1. Bi1 Ga2 S4 [#126], Cl-on-S substitution, Δμ at the growth limit of lowest defect ΔHf: ML-r²SCAN with HSE06 band edges (remark: further charges may be stable) defect formation energy of the -1 charge state for EF at the valence band edge 3.7 eV
2. Ba4Sr8Ge3Te6 [R3c]: ML-r²SCAN+rVV10 and r²SCAN integrated intensity of the strongest infrared absorption band 948 km/mol
3. Mg4 Ru1 [#139]: ML-r2SCAN real part of the dielectric function at 633 nm 2
4. Si1 Te1 Zn1 [#12]: ML-r²SCAN+rVV10 interband imaginary permittivity ε″ at 0.5 eV 1.0
5. B3 Bi1 O9 Ra3 [#148], calculated at 300 K: ML-r2SCAN Wigner coherence term as a percentage of total κL 37
6. Ga1 In4 La1 Ni1 Y1 [#19]: ML-r2SCAN interband imaginary permittivity ε″ at 5 eV 7.1
7. K2Zn2Si8O19 [P1], at 300 K: ML-r2SCAN four-phonon scattering as a percentage of all scattering of heat-carrying phonons 28
8. CuAuGa2O4 [P-6m2], at 300 K: ML-r2SCAN four-phonon scattering as a percentage of all scattering of heat-carrying phonons 9
9. Ge1 Ir1 Se1 [#14], calculated at 300 K: ML-r2SCAN frequency at 50% cumulative lattice thermal conductivity 61 cm^-1
10. Ca3YNi [P1]: ML-r2SCAN rms electron group velocity at EF 2.4 ×10⁵ m/s
11. Ag1 F6 Ga1 Ni1 [#163]: ML-r²SCAN+U and HSE06 position of the strongest infrared absorption band 422 cm^-1
12. B2 Co5 Mg2 Zn1 [#127], neutral Zn monovacancy, Zn-rich limit: ML-r2SCAN ΔM_net 0.3 μ_B
13. Ge4 N3 Pd1 [#166]: ML-r2SCAN magnetic moment 0.00 μ_B/atom
14. Be2 Y1 Zr1 [#123]: ML-r2SCAN reflectivity for light of wavelength 650 nm 51 %
15. Cu1 Y2 Zn1 [#225]: ML-r2SCAN interband imaginary permittivity ε″ at 0.75 eV 30
16. SrMgPd2Si2 [P-3m1]: ML-r2SCAN reflectivity for light of wavelength 550 nm 58 %
17. O4 Re1 Tm1 Zn1 [#63]: ML-r²SCAN+SOC valence-band spin-splitting constant 0.000 eV Å
18. In7 Te10 [#155]: ML-r²SCAN+rVV10 and r²SCAN largest piezoelectric shear constant d 6 pC/N
19. Tl2GeF6 [Fm-3m]: ML-r2SCAN highest longitudinal-optic mode frequency at the Brillouin zone centre 627 cm^-1
20. Ca1 Cl5 Cs2 Li1 [#36]: ML-r²SCAN+rVV10 energy separation between the two highest valence bands 0.00 eV
21. Fe6Ni [C2/m]: ML-r2SCAN average speed of sound 3.4 km s⁻¹
22. Bi1 Pd2 Sc5 [#132]: ML-r2SCAN plasma frequency along the direction where it is highest 2.1 eV
23. Cu1 Ir1 Ni2 [#25]: ML-r2SCAN interband imaginary permittivity ε″ at 1.25 eV 49
24. Au1 Bi1 Cu2 [#225]: ML-r2SCAN (remark: probably metallic, and in good metals electrons carry most of the heat) minimum lattice thermal conductivity 0.44 W/m-K